About these data: all values are estimated by a machine-learned model of the named method and are neither calculated nor measured. Some random noise has been added.

The surrogate r2SCAN prediction for the segregation energy (minimum dopant energy over interface sites minus its energy within the semiconductor) of O at an interstitial site at the Si(001) face beneath a layer of amorphous Ta0.9Nb0.1O2.5 (remark: an idealized interface; a learned potential made the glass) is about -1.28 eV.
Property: pair binding energy; system: the nearest-neighbour pair of S on the Ge sublattice and Si on the Ge sublattice in germanium (remark: all defects neutral); surrogate HSE06 value: about 0.1 eV.
Method: surrogate r2SCAN; property: best-site segregation energy; structure: an interstitial Mo atom at an interface site in the amorphous Mg0.8Al0.2O1.1/Si(001) stack (remark: an idealized interface; a learned potential made the glass); value: about 0.0 eV.
For reference, the surrogate r2SCAN dopant segregation energy for interstitial Cu at the junction of V4As3 and Si(111) (remark: an idealized interface) is about -1.0 eV.
With exchange and correlation described by surrogate HSE06, the association energy (energy released on pairing, with all species neutral) for N substituting for As in the first coordination shell of Zn occupying one Al site in AlAs (F-43m) is about 0.6 eV.
The surrogate r2SCAN number for the segregation energy (energy change on moving the dopant from inside the semiconductor to its most stable interface site) of a single Au interstitial in the interfacial region of ScPd2Ga (relaxed from COD 1523491)/Si(001) (remark: an idealized interface) is about -1.9 eV.
Turning to one S atom in an interstitial position placed at the Mo3Ge (A15)-on-Ge(110) interface (remark: an idealized interface), the surrogate r2SCAN solute segregation energy (energy with the dopant at its preferred interface site less that with it in the semiconductor) amounts to about -1.8 eV.
For reference, the surrogate HSE06 pair stabilization energy (energy saved by combining two neutral defects into a neutral complex) for silicon with Pt occupying one Si site sitting right next to a single Sc interstitial is 2.0 eV.
We report the surrogate r2SCAN interfacial segregation energy (energy at the preferred interface site, taking the semiconductor interior as zero) for N at an interstitial site at the boundary between SiGe(001) and a film of Ti2Pd (remark: an idealized interface) as -2.5 eV.
As for an overlayer of Co(0001) on In2O3(01-12) (corundum structure) with a sheet density of 4.7e14 O atoms per cm² at the buried interface (remark: this method failed a lab check: a work of adhesion's change between two substrates), the film-substrate work of separation (including relaxation, with the impurity remaining on the surface where it is more stable) with surrogate r2SCAN+rVV10 comes out at 1.17 J/m2.
Our surrogate r2SCAN+rVV10 estimate of the separation energy per unit area (after relaxation, impurity kept on the side that minimizes the energy) for NiAl(110)/C40-type VSi2(11-21) with H impurities at 3.8e14 cm⁻² between film and substrate (remark: this method has passed no lab check, and failed one on pairs that react) is about 2.37 J/m².
If you need the neutral-pair binding energy (positive when the pair is more stable than its separate neutral parts) for one Br atom in place of a host O atom and substitutional Ta on the Sn site in adjacent positions in the SnO2 (P42/mnm) lattice, surrogate HSE06 gives about 0.13 eV.
For the Te-on-Ge substitution next to a single W interstitial in germanium (remark: all defects neutral), surrogate HSE06 gives the defect-defect binding energy as about 0.9 eV.
Based on surrogate r2SCAN, the interfacial dopant segregation energy for an extra N atom between lattice sites at the interface of NbGe2 (CrSi2 type) on Si(110) (remark: an idealized interface) is estimated at about -1.5 eV.
For one Zr atom adsorbed on the sheet immediately neighbouring the Si_Mo substitutional defect in monolayer MoTe2, the surrogate HSE06 defect binding energy (pair and separate parts all uncharged, positive means bound) is 3.1 eV.
Surrogate r2SCAN | an interstitial Ti atom at the plane of contact between HfN and Si(111) (remark: an idealized interface) | bulk-to-interface segregation energy | -0.7 eV
Surrogate r2SCAN | a substitutional As atom at the SiGe(001) face beneath a layer of HfGe (remark: an idealized interface) | segregation energy (final minus initial energy as the dopant leaves the semiconductor interior for the best interface site) | about -0.9 eV
Modelling X2 oxyorthosilicate-type Y2SiO5(-111) covered first with 0.44 ML of P and then with Co(0001) (remark: not checked against measurements) with surrogate r2SCAN, one finds that the separation energy per unit area (after relaxation, impurity kept on the side that minimizes the energy) is 0.62 J/m².
